ML estimates:

We ran ML-r²SCAN and HSE06 on silver copper plutonium oxide (AgCuPu₂O₈) in P1̄, no. 2 and found that its static dielectric constant κ is 14.1. We ran ML-r²SCAN and r²SCAN+rVV10 on C₁₈H₂₆ in P2/m, no. 10 and found that its static dielectric constant κ is 3.62. When CaAl4ON4 in R3m is calculated with ML-DFT-r2SCAN, the static dielectric constant κ is 9.1. When nickel lithium oxide (NiLiO₃) in P2₁/c, no. 14 is calculated with ML-r²SCAN+U, with HSE06's ε∞, the static dielectric constant κ is 13.3.